Surrogate-model predictions

Fm-3m NiSi2(110) on P-3m1 Ge2Sb2Te5(0001)
functional: ML-r²SCAN+rVV10
remark: this method failed a lab check: work of separation
work of separation: 0.45 J/m²

NbSe<sub>2</sub> (0001) [P6<sub>3</sub>/mmc]/CdZnTe<sub>2</sub> (100) [P-4m2] [zincblende (110)]
functional: ML-r²SCAN+rVV10
remark: this method failed a lab check: work of separation
work of separation: 0.27 J/m²

P4/nmm ZrSiS(001) on Fd-3m Pd13Te3(100)
functional: ML-r²SCAN+rVV10
work of separation: 1.47 J/m²

Ta<sub>2</sub>Ni (110) [I4/mcm]/Sb<sub>2</sub>Te (0001) [P-3m1]
functional: ML-r²SCAN+rVV10
work of separation: 2.97 J/m²

BaMoO<sub>3</sub> (111) [Pm-3m]/Pd<sub>2</sub>Si (11-21) [P-62m]
functional: ML-r²SCAN+rVV10
work of separation: 3.01 J/m²

CoSn<sub>2</sub> (101) [I4/mcm]/CdSe (110) [F-43m]
functional: ML-r²SCAN+rVV10
remark: this method failed a lab check: work of separation
work of separation: 0.56 J/m²

BaZrO<sub>3</sub> (100) [Pm-3m]/YNiBi (100) [F-43m]
functional: ML-r²SCAN+rVV10
work of separation: 1.49 J/m²

PdSb<sub>2</sub> (100) [Pa-3]/SrNbO<sub>3</sub> (010) [Pnma]
functional: ML-r²SCAN+rVV10
work of separation: 1.29 J/m²